1. KCl (100) [Fm-3m]/SiO2 (101) [P41212] heterojunction, fit 2: ML-r2SCAN+rVV10 with HSE06 band edges barrier height for holes going from KCl to SiO2 1.40 eV
2. CaO (100) [Fm-3m]/SiS2 (010) [Ibam] heterojunction: ML-r2SCAN+rVV10 with HSE06 band edges barrier height for holes going from CaO to SiS2 1.77 eV
3. NaBr (100) [Fm-3m]/RbHoSe2 (10-14) [R-3m] heterojunction: ML-r2SCAN+rVV10 with HSE06 band edges (remark: 4f levels left out) barrier height for holes going from NaBr to RbHoSe2 -2.13 eV
4. ZnCl2 (100) [Pna21]/BP (110) [F-43m] heterojunction: ML-r2SCAN+rVV10 with HSE06 band edges barrier height for holes going from ZnCl2 to BP -2.83 eV